amorphous Si0.9Al0.1O0.498N0.968 was studied in ML-r2SCAN+rVV10 (remark: a learned potential made the glass), where its Young's modulus equals 200 GPa.
La5Ru4P4O6 (#156) was studied in ML-DFT (r2SCAN), where its bulk modulus B equals 119 GPa.
amorphous Al0.75Y0.15Hf0.1O0.909N0.428 was studied in ML-DFT (r2SCAN) (remark: a learned potential made the glass), where its static relative permittivity equals 12.1.
P-3m1 Ge2Sb2Te5(0001) on I-42m Cu2WS4(001) was studied in ML-r2SCAN+rVV10 (remark: this method failed a lab check), where its work of separation W_sep equals 0.26 J m-2.
a Pd (111) coating on Al2O3 (11−20) (corundum structure) was studied in ML-r2SCAN+rVV10 with HSE06 band edges, where its ΦBn equals 3.81 eV.
Within ML-r2SCAN+rVV10 with HSE06 band edges, an Ir (111)/Li3P (0001) stack (remark: this method failed a lab check) is found to have a ΦBn of 0.00 eV.
Ag2GeS3 (#9) was studied in ML-DFT (r2SCAN), where its εs equals 10.8.
Within an ML model of a learned potential, amorphous Si0.83Ta0.1La0.07O1.008N0.672 is found to have a mass per unit volume of 3.58 g/cm^3.
Within ML-DFT (r2SCAN), CuSbTe (#164) is found to have a ρ(300 K) of 57 μΩ·cm.
Te vacancy in Te3SO12 (P-1) was studied in ML-hybrid DFT (HSE06) (remark: further charges may be stable), where its (0/-) level relative to the valence band maximum equals 1.59 eV.
CaMg5Sn6 (Immm) was studied in ML-DFT (r2SCAN), where its ħω_p equals 6.88 eV.
Within ML-r2SCAN+rVV10, amorphous (La2O3)0.62(Al2O3)0.38 (remark: a learned potential made the glass) is found to have a formation energy relative to the pure elements of -3.56 eV/atom.